Pb4TiGe3O12 in Pc, Pb on Ge's site, in the growth that favours it most by ML-r2SCAN with HSE06 band edges (remark: further charges may be stable) → formation energy for EF in the middle of the band gap 1.42 eV
monoclinic Nb2Sr4O9 in P2_1/c, Nb vacancy defect (Vac_Nb), growth conditions giving the lowest defect formation energy by ML-r2SCAN with HSE06 band edges (remark: further charges may be stable) → formation energy for EF in the middle of the band gap 3.25 eV
trigonal mercuric sulfide in P3_221, La on the Hg site (La_Hg), growth conditions giving the lowest defect formation energy by ML-r2SCAN+rVV10 with HSE06 band edges (remark: further charges may be stable) → formation energy for EF in the middle of the band gap 1.06 eV
Ag5SbO5 in C2/m, interstitial Cl by an ML model of the study of a defect (r2SCAN, against HSE06's band edges) (remark: further charges may be stable) → defect formation energy E_f (EF at midgap, most favorable chemical potentials) 2.21 eV
tetragonal beryllia in P4_2/mnm, Li on the Be site (Li_Be), growth conditions giving the lowest defect formation energy by ML-r2SCAN with HSE06 band edges (remark: further charges may be stable) → formation energy for EF in the middle of the band gap -0.99 eV
orthorhombic yttria in Pnma, F on the O site (F_O), growth conditions giving the lowest defect formation energy by ML-r2SCAN with HSE06 band edges (remark: further charges may be stable) → formation energy for EF in the middle of the band gap -1.87 eV
orthorhombic Mn3SrO4 in Pnma, H at an interstitial site (H_i) by an ML model of the study of a defect (r2SCAN, against HSE06's band edges) (remark: further charges may be stable) → defect formation energy E_f (EF at midgap, most favorable chemical potentials) 1.15 eV
trigonal B7AsP6 in P3m1, H at an interstitial site (H_i) by an ML model of the study of a defect (r2SCAN, against HSE06's band edges) (remark: further charges may be stable) → defect formation energy E_f (EF at midgap, most favorable chemical potentials) 3.16 eV
tetragonal ordered Li2Al0.6Ga0.4AgSb2 in I-4m2, H at an interstitial site (H_i) by an ML model of the study of a defect (r2SCAN+rVV10, against HSE06's band edges) (remark: further charges may be stable) → defect formation energy E_f (EF at midgap, most favorable chemical potentials) 1.41 eV
orthorhombic BaSi6N8 in Imm2, C on the N site (C_N), growth conditions giving the lowest defect formation energy by ML-r2SCAN with HSE06 band edges (remark: further charges may be stable) → formation energy for EF in the middle of the band gap 1.26 eV
tetragonal HfMgN2 in I4_1/amd, Nb on the Hf site (Nb_Hf), growth conditions giving the lowest defect formation energy by ML-r2SCAN with HSE06 band edges (remark: further charges may be stable) → formation energy for EF in the middle of the band gap 0.09 eV
trigonal gallium orthophosphate in P3_121, F on the O site (F_O), growth conditions giving the lowest defect formation energy by ML-r2SCAN with HSE06 band edges (remark: further charges may be stable) → formation energy for EF in the middle of the band gap 0.70 eV